Surrogate-model predictions

| Compound | Theory | Remark | Result |
|---|---|---|---|
| R-3m PtCoO2(0001) on I4/mcm Ba3SiO5(112) | ML-predicted r2SCAN+rVV10 | this method failed a lab check: work of separation | work of interfacial separation 1.16 J/m² |
| orthorhombic Cu₃Sn(001) on a tetragonal TiAl₃(001) substrate | ML-predicted r2SCAN+rVV10 | - | work of interfacial separation 2.69 J/m² |
| hexagonal TaB₂(0001) on an anti-K2NiF4-type Ca₄P₂O(001) substrate | ML-predicted r2SCAN+rVV10 | this method failed a lab check: work of separation | work of interfacial separation 1.44 J/m² |
| Immm V3B4(001) on C2/m Ga2O3(100) | ML-predicted r2SCAN+rVV10 | this method failed a lab check: work of separation | work of interfacial separation 2.68 J/m² |
| tetragonal InGaAs₂(001) [zincblende (100)] on a monoclinic Al₂O₃(100) substrate | ML-predicted r2SCAN+rVV10 | - | work of interfacial separation 0.48 J/m² |
| P213 CoSi(110) on Fm-3m Ag(111) | ML-predicted r2SCAN+rVV10 | - | work of interfacial separation 2.12 J/m² |
| orthorhombic TiGe₂(010) on a cubic VH₂(111) substrate | ML-predicted r2SCAN+rVV10 | - | work of interfacial separation 2.29 J/m² |
| orthorhombic IrSi(101) on a hexagonal Zr(0001) substrate | ML-predicted r2SCAN+rVV10 | - | work of interfacial separation 4.56 J/m² |
| tetragonal FePd(101) on a D8m W₅Si₃(110) substrate | ML-predicted r2SCAN+rVV10 | - | work of interfacial separation 3.9 J/m² |
| rhombohedral La₂GeI₂(0001) on a cubic GaAs(111)B substrate | ML-predicted r2SCAN+rVV10 | - | work of interfacial separation 0.2 J/m² |
| body-centered cubic Mo(110) on an orthorhombic V₆Si₅(011) substrate | ML-predicted r2SCAN+rVV10 | - | work of interfacial separation 4.36 J/m² |
| cubic Fe(100) on a hexagonal YSi₂(10-11) substrate | ML-predicted r2SCAN+rVV10 | - | work of interfacial separation 3.47 J/m² |
| 4H-CdBr₂(0001) [4H polytype] on a zircon-type YVO₄(110) substrate | ML-predicted r2SCAN+rVV10 | - | work of interfacial separation 0.22 J/m² |
| orthorhombic BaZnOS(110) on a monoclinic TaON(11-1) substrate | ML-predicted r2SCAN+rVV10 | - | work of interfacial separation 1.46 J/m² |
| orthorhombic PtSi(100) on a face-centered cubic Pd(110) substrate | ML-predicted r2SCAN+rVV10 | - | work of interfacial separation 4.4 J/m² |
| hexagonal LaZn₅(0001) on a tetragonal Ca₄As₂O(001) substrate | ML-predicted r2SCAN+rVV10 | this method failed a lab check: work of separation | work of interfacial separation 1.25 J/m² |
| V(110) on C(001) (diamond structure) | ML-predicted r2SCAN+rVV10 | this method failed its lab check | work of separation (WoS) 5.22 J/m² |
| Co2Si-type Ni₂Ge(100) on a hexagonal AlB₂(0001) substrate | ML-predicted r2SCAN+rVV10 | - | work of interfacial separation 3.16 J/m² |
| tetragonal Ti₅Si₄(001) on a cubic RbBr(110) substrate | ML-predicted r2SCAN+rVV10 | this method failed a lab check: work of separation | work of interfacial separation 0.62 J/m² |
| rhombohedral Ni₃Se₂(10-11) on a D03 Fe₃Si(110) substrate | ML-predicted r2SCAN+rVV10 | - | work of interfacial separation 2.14 J/m² |
| cubic Fe(100) on a pyrite-type PdAs₂(100) substrate | ML-predicted r2SCAN+rVV10 | - | work of interfacial separation 2.78 J/m² |
| hexagonal WC(10-10) on a cubic TaIr₃(111) substrate | ML-predicted r2SCAN+rVV10 | - | work of interfacial separation 5.01 J/m² |
| I4/mmm WSi2(110) on Fm-3m Th(111) | ML-predicted r2SCAN+rVV10 | - | work of interfacial separation 3.31 J/m² |
| cubic CoSi₂(111) on a CsCl-type VTc(111) substrate | ML-predicted r2SCAN+rVV10 | - | work of interfacial separation 4.21 J/m² |
| Co(0001) on TiSi2(001) (C49 structure) | ML-predicted r2SCAN+rVV10 | this method has passed no lab check, and failed one on pairs that react | work of separation (WoS) 3.97 J/m² |
| fcc Cu(110) on an orthorhombic YF₃(101) substrate | ML-predicted r2SCAN+rVV10 | this method failed a lab check: work of separation | work of interfacial separation 0.54 J/m² |
| Im-3m Na(110) on P4/mbm Hf3Si2(100) | ML-predicted r2SCAN+rVV10 | - | work of interfacial separation 1.17 J/m² |
| face-centered cubic Au(100) on an orthorhombic NbB(010) substrate | ML-predicted r2SCAN+rVV10 | - | work of interfacial separation 3.74 J/m² |
| monoclinic CoGe(110) on a cubic PbS(100) substrate | ML-predicted r2SCAN+rVV10 | this method failed a lab check: work of separation | work of interfacial separation 1.4 J/m² |
| Cu(111)/Ti₅Si₃(10−10) | ML-predicted r2SCAN+rVV10 | this method has passed no lab check, and failed one on pairs that react | work of separation (WoS) 3.39 J/m² |
| Ca(111)/NiGe(011) | ML-predicted r2SCAN+rVV10 | this method has passed no lab check, and failed one on pairs that react | work of separation (WoS) 2.41 J/m² |
| TiAl(101) on TaSi2(11−21) (C40 structure) | ML-predicted r2SCAN+rVV10 | this method has passed no lab check, and failed one on pairs that react | work of separation (WoS) 3.58 J/m² |